TiTc/a-Al₂O₃ gate stack, interfacial oxygen 2 nm⁻² | ML-r2SCAN meta-GGA (remark: a learned potential made the glass; this method failed a lab check) | effective work function (EWF) 4.05 eV
AuCo/a-HfO₂ gate stack, interfacial oxygen 4.5 nm⁻² | ML-r2SCAN meta-GGA (remark: a learned potential made the glass; this method failed a lab check) | effective work function (EWF) 5.55 eV
BaNb/a-SiO₂ gate stack | ML-r2SCAN meta-GGA (remark: a learned potential made the glass; this method failed a lab check) | effective work function (EWF) 2.80 eV
Al3Rh on amorphous HfO2 | ML-r2SCAN meta-GGA (remark: a learned potential made the glass; this method failed a lab check) | effective work function (EWF) 3.46 eV
Al₃Cr/a-HfO₂ gate stack | ML-r2SCAN meta-GGA (remark: a learned potential made the glass; this method failed a lab check) | effective work function (EWF) 3.45 eV
crystalline Ti₃HfN₄/a-ZrO₂ gate stack | ML-r2SCAN meta-GGA (remark: a learned potential made the glass; this method failed a lab check) | effective work function (EWF) 3.60 eV
CrSr on amorphous ZrO2 | ML-r2SCAN meta-GGA (remark: a learned potential made the glass; this method failed a lab check) | effective work function (EWF) 3.56 eV
SrMo on amorphous HfO2 with 2 O/nm² between them | ML-r2SCAN meta-GGA (remark: a learned potential made the glass; this method failed a lab check) | effective work function (EWF) 3.30 eV
crystalline Ta3Pd on amorphous Al2O3 with 7 O/nm² between them | ML-r2SCAN meta-GGA (remark: a learned potential made the glass; this method failed a lab check) | effective work function (EWF) 4.22 eV
Cd₃Ru/a-ZrO₂ gate stack | ML-r2SCAN meta-GGA (remark: a learned potential made the glass; this method failed a lab check) | effective work function (EWF) 3.87 eV
NbW on amorphous Al2O3 with 4.5 O/nm² between them | ML-r2SCAN meta-GGA (remark: a learned potential made the glass; this method failed a lab check) | effective work function (EWF) 4.28 eV
PtTi/a-SiO₂ gate stack | ML-r2SCAN meta-GGA (remark: a learned potential made the glass; this method failed a lab check) | effective work function (EWF) 3.96 eV
largely disordered Zr₃Pt/a-ZrO₂ gate stack | ML-r2SCAN meta-GGA (remark: a learned potential made the glass; this method failed a lab check) | effective work function (EWF) 3.62 eV
YZr on amorphous HfO2 | ML-r2SCAN meta-GGA (remark: a learned potential made the glass; this method failed a lab check) | effective work function (EWF) 3.31 eV
crystalline MoTiC2 on amorphous HfSiO4 | ML-r2SCAN meta-GGA (remark: a learned potential made the glass; this method failed a lab check) | effective work function (EWF) 4.55 eV
Sn₃Cr/a-Al₂O₃ gate stack | ML-r2SCAN meta-GGA (remark: a learned potential made the glass; this method failed a lab check) | effective work function (EWF) 4.25 eV